{"formula": "orthorhombic Gd₃Zn₆Fe₂Ru₂", "sg": "Imma", "xc": "ML-r2SCAN", "ε2^inter(1 eV)": 39}
{"formula": "rhombohedral Pt₃Zn₄", "sg": "R3̄m", "xc": "ML-r2SCAN", "ε2^inter(1 eV)": 30}
{"formula": "tetragonal Ga₄Nb₃In", "sg": "P4/mmm", "xc": "ML-r2SCAN", "ε2^inter(1 eV)": 38}
{"formula": "orthorhombic RuIrTe₃", "sg": "Cmc2₁", "xc": "ML-r2SCAN", "ε2^inter(1 eV)": 15}
{"formula": "rhombohedral ordered Hf₀.₅Zr₀.₅AlZnPd₉", "sg": "R3m", "xc": "ML-r2SCAN", "ε2^inter(1 eV)": 26}
{"formula": "tetragonal Mg₈Nb₃ZnIr₂Rh₅", "sg": "I4mm", "xc": "ML-r2SCAN", "ε2^inter(1 eV)": 38}
{"formula": "monoclinic Sc₄In₁₀Bi₄RhSe₃", "sg": "P2/m", "xc": "ML-r²SCAN+rVV10", "ε2^inter(1 eV)": 33}
{"formula": "orthorhombic SmGa₄Fe₂Sn₄", "sg": "Pbam", "xc": "ML-r2SCAN", "ε2^inter(1 eV)": 43}
{"formula": "monoclinic Mg₂Pt₂Al", "sg": "C2/c", "xc": "ML-r2SCAN", "ε2^inter(1 eV)": 39}
{"formula": "tetragonal Dy₂Zn₂₇Cr₃Pt₃Rh₃", "sg": "I4̄m2", "xc": "ML-r2SCAN", "ε2^inter(1 eV)": 49}
{"formula": "monoclinic IrAuBi₄", "sg": "C2/c", "xc": "ML-r²SCAN+rVV10", "ε2^inter(1 eV)": 39}
{"formula": "tetragonal MnFe₅Ni₂", "sg": "I4/mmm", "xc": "ML-r2SCAN", "ε2^inter(1 eV)": 35}